ML-r²SCAN predicts that PtNi$_6$Ca$_3$B$_2$ (space group No. 166) has a 33 component of the elastic stiffness tensor in Voigt notation of 239 GPa.
ML-r²SCAN predicts that Nb3Ir2In (space group P4/mmm) has a 33 component of the elastic stiffness tensor in Voigt notation of 323 GPa.
ML-r²SCAN predicts that Cu$_4$InZn$_5$ (space group No. 123) has a 33 component of the elastic stiffness tensor in Voigt notation of 118 GPa.
ML-r²SCAN predicts that Bi$_4$IrNi$_2$ (space group No. 12) has a 33 component of the elastic stiffness tensor in Voigt notation of 129 GPa.
ML-r²SCAN gives LaW4Al (space group Cm) a 33 component of the elastic stiffness tensor in Voigt notation of 259 GPa.
ML-r²SCAN predicts that Ba$_3$Nd$_2$F$_6$P$_6$O$_{18}$ (space group No. 148) has a 33 component of the elastic stiffness tensor in Voigt notation of 91 GPa.
ML-r²SCAN+rVV10 predicts that Li4TiSe4 (space group Pnma) has a 33 component of the elastic stiffness tensor in Voigt notation of 46 GPa.
ML-r²SCAN predicts that MnMo$_3$ (space group No. 123) has a 33 component of the elastic stiffness tensor in Voigt notation of 344 GPa.